Machine-learning estimates, not calculations

With ML-estimated DFT-HSE06, we obtain for C on Cd's site next to La on Cd's site in zinc-blende CdTe (F-43m) an association energy (energy cost of separating the pair) for ($\mathrm{C_{Cd}}$–$\mathrm{La_{Cd}}$)$^{3+}$ from $\mathrm{C_{Cd}}^{2+}$ + $\mathrm{La_{Cd}}^{+}$ of -0.2 eV.
With ML-predicted DFT-HSE06, we obtain for a Cu dopant on a Zn site neighboring an Ag dopant on a Zn site in wurtzite ZnO (P6$_3$mc, no. 186) an association energy (energy cost of separating the pair) for ($\mathrm{Ag_{Zn}}$–$\mathrm{Cu_{Zn}}$)$^{+}$ from $\mathrm{Ag_{Zn}}^{+}$ + $\mathrm{Cu_{Zn}}^{0}$ of 0.25 eV.
Calculations on C on Se's site next to Mn on W's site in 2H-WSe2 (P63/mmc) with ML-estimated DFT-HSE06 yield an association energy (energy cost of separating the pair) for ($\mathrm{C_{Se}}$–$\mathrm{Mn_{W}}$)$^{0}$ from $\mathrm{C_{Se}}^{-}$ + $\mathrm{Mn_{W}}^{+}$ of 0.56 eV.
With ML-estimated DFT-HSE06, we obtain for a S dopant on an O site neighboring a Ge dopant on a Zr site in monoclinic HfZrO$_4$ (Pc, no. 7) (atomically ordered alloy) an association energy (energy cost of separating the pair) for ($\mathrm{Ge_{Zr}}$–$\mathrm{S_{O}}$)$^{6+}$ from $\mathrm{Ge_{Zr}}^{0}$ + $\mathrm{S_{O}}^{6+}$ of 1.91 eV.